# Learned estimates of DFT results for possibly hypothetical materials (not calculations)

Within ML-HSE, YNp2O6 (space group P-1) is found to have an optical polarizability of 17.3 Å³ per formula unit.
Sr₂Ti₃In₁₂AsI₁₉ (space group Pm, no. 6) was studied in ML-r²SCAN and r²SCAN+rVV10, where its optical polarizability equals 85 Å³ per formula unit.
Within ML-r²SCAN, K₃Ta₃O₆(BO₃)₂ (space group P-62m, no. 189) is found to have an optical polarizability of 30.0 Å³ per formula unit.
Ca₂HgWO₆ (space group P2₁/c, no. 14) was studied in ML-r²SCAN+U and HSE06, where its optical polarizability equals 17.0 Å³ per formula unit.
Within ML-HSE, Cs₄Al₂Zn₂WS₁₀ (space group P-1, no. 2) is found to have an optical polarizability of 60.0 Å³ per formula unit.
strontium zinc tantalate (space group P-3m1, no. 164) was studied in ML-r²SCAN, where its optical polarizability equals 23.6 Å³ per formula unit.
Within ML-r²SCAN+U and HSE06, Co3(BO3)2 (space group Pnnm) is found to have an optical polarizability of 11.3 Å³ per formula unit.
Within ML-HSE, antifluorite disodium oxide is found to have an optical polarizability of 3.65 Å³ per formula unit.
Ruddlesden–Popper LiLaTiO₄ was studied in ML-HSE, where its optical polarizability equals 10.4 Å³ per formula unit.
Within ML-r²SCAN, La₅AgSb₂W₂O₁₇ (space group P-1, no. 2) is found to have an optical polarizability of 50.5 Å³ per formula unit.
Y₂MnHfS₆ (space group P2₁/c, no. 14) was studied in ML-r²SCAN and HSE06, where its optical polarizability equals 32.9 Å³ per formula unit.
CsNaSe (space group P6₃mc, no. 186) was studied in ML-r²SCAN and r²SCAN+rVV10, where its optical polarizability equals 11.6 Å³ per formula unit.
CsRbLa₃CdBr₁₃ (space group P2₁/m, no. 11) was studied in ML-r²SCAN and r²SCAN+rVV10, where its optical polarizability equals 65.0 Å³ per formula unit.
Within ML-r²SCAN, Sc₂GeO₄(OH)₂ (space group C2/c, no. 15) is found to have an optical polarizability of 12.4 Å³ per formula unit.
CaYNbO₅ (space group C2/c, no. 15) was studied in ML-HSE, where its optical polarizability equals 13.1 Å³ per formula unit.
Cs₃Cu₃As₂ (space group I4₁/a, no. 88) was studied in ML-HSE, where its optical polarizability equals 34.9 Å³ per formula unit.
Eu3Mn3TeSeS2O2 (space group P1) was studied in ML-HSE, where its optical polarizability equals 30.6 Å³ per formula unit.
Within ML-HSE, CaCo₇Cu₃F₂₂ (space group P-1, no. 2) is found to have an optical polarizability of 31.5 Å³ per formula unit.
RbSb(AsO₄)₂ (space group R-3, no. 148) was studied in ML-HSE, where its optical polarizability equals 16.7 Å³ per formula unit.
bismuth(III) telluride (space group Pnma, no. 62) was studied in ML-HSE, where its optical polarizability equals 36.4 Å³ per formula unit.
BaCa2FeH8 (space group P-3m1) was studied in ML-HSE, where its optical polarizability equals 16.9 Å³ per formula unit.
CuSbSe₃F₆ (space group C2/m, no. 12) was studied in ML-r²SCAN and r²SCAN+rVV10, where its optical polarizability equals 22.9 Å³ per formula unit.
sulfur tetrabromide (space group P2₁2₁2₁, no. 19) was studied in ML-r²SCAN and r²SCAN+rVV10, where its optical polarizability equals 20.7 Å³ per formula unit.
Within ML-HSE, Zn2SnSiP4 (space group I4/mmm) is found to have an optical polarizability of 27.7 Å³ per formula unit.
KCrSi2O6 (space group C2/c) was studied in ML-HSE, where its optical polarizability equals 11.2 Å³ per formula unit.
Sc4C3 (space group I-43d) was studied in ML-HSE, where its optical polarizability equals 18.1 Å³ per formula unit.
Within ML-HSE, silver indium diselenide (space group I-42d, no. 122) is found to have an optical polarizability of 17.5 Å³ per formula unit.
Within ML-HSE, Cs₂Na₂BAsO₆ (space group Pnna, no. 52) is found to have an optical polarizability of 15.5 Å³ per formula unit.
Within ML-HSE, AgCd(NO₂)₃ (space group R3, no. 146) is found to have an optical polarizability of 13.2 Å³ per formula unit.
Within ML-r²SCAN and r²SCAN+rVV10, Rb2HfSe3 (space group C2/c) is found to have an optical polarizability of 26.4 Å³ per formula unit.
Within ML-r²SCAN, Pr₅Ru₂O₁₂ (space group C2/m, no. 12) is found to have an optical polarizability of 41.2 Å³ per formula unit.
Within ML-HSE, AgAsO₃ (space group C2/m, no. 12) is found to have an optical polarizability of 7.2 Å³ per formula unit.